Estimates for ideal, clean interfaces

tetragonal CoPt (001)/cubic RbCaF3 (100) interface | ML-estimated r2SCAN+rVV10 (remark: this method failed a lab check: work of separation) | work of separation 0.6 J/m^2
hexagonal Ru (0001)/tetragonal TlInTe2 (100) interface | ML-estimated r2SCAN+rVV10 (remark: this method failed a lab check: work of separation) | work of separation 1.58 J/m^2
P63mc MgTe(10-10) on I4/mmm Ba2HfS4(101) | ML-estimated r2SCAN+rVV10 | work of separation 0.58 J/m^2
tetragonal Mo2B (001)/monoclinic As2Te3 (001) interface | ML-estimated r2SCAN+rVV10 (remark: this method failed a lab check: work of separation) | work of separation 3.36 J/m^2